ML-r2SCAN+rVV10 gives amorphous Se62Hf31W7 oxide (remark: a learned potential made the glass) a ρ of 5.5 g/cm3.

ML-r2SCAN+rVV10 predicts that a-Sn–As–Sb–Te (9 at.% Sn, 4 at.% As, 74 at.% Sb and 13 at.% Te) (remark: a learned potential made the glass) has a ρ of 6.2 g/cm3.

ML-r2SCAN+rVV10 predicts that amorphous B70Y13S11Zn6 oxide (remark: a learned potential made the glass) has a ρ of 2.8 g/cm3.

ML-r2SCAN+rVV10 gives a-In0.58Al0.36K0.06Ox (remark: a learned potential made the glass) a ρ of 5.4 g/cm3.

ML-r2SCAN+rVV10 gives a-Y-O-N (N/(N+O) = 0.55) (remark: a learned potential made the glass) a ρ of 5.0 g/cm3.

ML-r2SCAN+rVV10 gives a-Al-Nb-Si-O-N (cation ratio Al:Nb:Si = 59:23:18, N/(N+O) = 0.42) (remark: a learned potential made the glass) a ρ of 3.8 g/cm3.

ML-r2SCAN+rVV10 predicts that amorphous Al34Si24Ca23P19 oxide (remark: a learned potential made the glass) has a ρ of 2.7 g/cm3.

ML-r2SCAN+rVV10 gives a-W–Ge–Si–Se (60 at.% W, 26 at.% Ge, 8 at.% Si and 6 at.% Se) (remark: a learned potential made the glass) a ρ of 13.7 g/cm3.

ML-r2SCAN+rVV10 gives a-Ge–Te–Se (40 at.% Ge, 19 at.% Te and 41 at.% Se) (remark: a learned potential made the glass) a ρ of 4.8 g/cm3.

ML-r2SCAN+rVV10 gives a-Si-Al-O-N (cation ratio Si:Al = 84:16, N/(N+O) = 0.61) (remark: a learned potential made the glass) a ρ of 2.9 g/cm3.

ML-r2SCAN+rVV10 gives a-Al-B-O-N (cation ratio Al:B = 55:45, N/(N+O) = 0.23) (remark: a learned potential made the glass) a ρ of 2.7 g/cm3.

ML-r2SCAN+rVV10 predicts that a-Ti0.32Ta0.31Y0.2Zr0.17Ox (remark: a learned potential made the glass) has a ρ of 6.0 g/cm3.